compound, theory, grain boundary segregation free energy [eV]
Mo in Al at 800 K, ML-r2SCAN, -0.3
iodine in ruthenium at 550 K, ML-r2SCAN, -1.4
aluminum in iridium at 400 K, ML-r2SCAN, -0.3
nitrogen in titanium at 400 K, ML-r2SCAN, -0.1
Li in Ag at 800 K, ML-r2SCAN, -0.1
palladium in tungsten at 600 K, ML-r2SCAN, -1.5
O in Al at 650 K, ML-r2SCAN, -0.3
magnesium in nickel at 450 K, ML-r2SCAN, -0.6
rhenium in tantalum at 550 K, ML-r2SCAN, -0.2
O solute in hcp Co at 550 K, ML-r2SCAN, -0.9
calcium in ruthenium at 500 K, ML-r2SCAN, -1.2
nitrogen in copper at 700 K, ML-r2SCAN, -0.6
tantalum in ruthenium at 600 K, ML-r2SCAN, -0.3
iron in silver at 800 K, ML-r2SCAN, -0.1
potassium in palladium at 700 K, ML-r2SCAN, -0.9
carbon in nickel at 700 K, ML-r2SCAN, -0.8
Sr in Ru at 550 K, ML-r2SCAN, -1.7
lanthanum in tungsten at 600 K, ML-r2SCAN, -2.7
indium in molybdenum at 600 K, ML-r2SCAN, -0.9
nitrogen in cobalt at 900 K, ML-r2SCAN, -0.6
In in Al at 750 K, ML-r2SCAN, -0.5
tin in aluminum at 700 K, ML-r2SCAN, -0.7
indium in nickel at 450 K, ML-r2SCAN, -0.7
lanthanum in aluminum at 450 K, ML-r2SCAN, -1.8
Si solute in hcp Co at 550 K, ML-r2SCAN, -0.3
Br in Ag at 750 K, ML-r2SCAN, -0.5
Sn solute in hcp Co at 550 K, ML-r2SCAN, -0.6
Zr in Al at 400 K, ML-r2SCAN, -0.5
Cd in Cu at 650 K, ML-r2SCAN, -0.5
cobalt in rhodium at 450 K, ML-r2SCAN, -0.2
Be in Ta at 600 K, ML-r2SCAN, -1.8
niobium in aluminum at 750 K, ML-r2SCAN, -0.4